Rough figures, taken from calculations and perturbed at random.

For the binding energy for $\mathrm{Al_{Sc}}^{0}$ + $\mathrm{Vac_{O}}^{-1}$ ⇌ ($\mathrm{Al_{Sc}}$-$\mathrm{Vac_{O}}$)$^{-1}$ (positive if bound) for the ($\mathrm{Vac_{O}}$–$\mathrm{Al_{Sc}}$) defect complex in bixbyite scandium oxide, the approximate PBE0 value is about 0.07 eV.
Property: metastable transition level ε(+1/0) measured from the VBM; system: the ($\mathrm{Cl_{O}}$–$\mathrm{C_{O}}$) defect complex in β-gallium oxide (C2/m); approximate HSE value: about 3.5 eV.
The short answer is that the approximate r²SCAN segregation energy from bulk In$_{0.5}$Ga$_{0.5}$As for Sn in place of Al, Ga or In at the interface of In0.5Al0.5As on In0.5Ga0.5As(001) (1.44×10¹⁴ per cm²) is about 0.05 eV.
Note on a NiBi$_{2}$/CdSe(0001) Schottky contact (remark: this method failed its lab check): n-type barrier height with approximate r2SCAN with HSE06 band edges is 0.0 eV.
With approximate r2SCAN with HSE06 band edges, the p-type barrier height for ScNi5 on c-BN(001) (remark: this method failed its lab check) is 2.89 eV.
For C for Si in plane 2 (site 1, with 2 Ge and 2 Si as neighbours) at a contact of amorphous Ti0.62(Si,Ge)0.38 on Si0.5Ge0.5, sample 1, the approximate HSE06 + spin-orbit coupling electron Schottky barrier shift Δφ$_{Bn}$ is 0.02 eV.
Q: What is the approximate r2SCAN+rVV10 ideal work of separation for TiO$_{2}$(101) [P4$_{2}$/mnm] on hexagonal LiO(0001)? A: about 0.70 J m⁻².
What does approximate r²SCAN give for the activation barrier for 3D migration (upper bound) of Zr migration by the interstitial mechanism in GeO2 (P3121, α-quartz, charge +4)? 1.3 eV.
The value we adopt for the approximate r²SCAN migration barrier along [0 0 1] of interstitial La ($\mathrm{La_{i}}$) diffusion in α-quartz germanium dioxide (P3$_{1}$21, q=+3) is 1.0 eV.
For the Fe–vacancy pair moving on the Y sublattice in rhombohedral yttrium oxyfluoride (R$\bar{3}$m, q=-3, unpaired electrons: 5), the approximate r²SCAN migration energy in the (0 0 1) plane is 3.1 eV.
The approximate HSE data give the binding energy for neutral defects (positive if bound) for the ($\mathrm{O_{i}}$–$\mathrm{Al_{Y}}$) defect complex in cubic yttrium oxide (Ia$\bar{3}$) as 0.39 eV.
At the approximate r²SCAN level, the energy barrier for three-dimensional migration for interstitial Cl ($\mathrm{Cl_{i}}$) diffusion in zincblende cadmium telluride (F$\bar{4}$3m, q=+1) is about 0.66 eV.
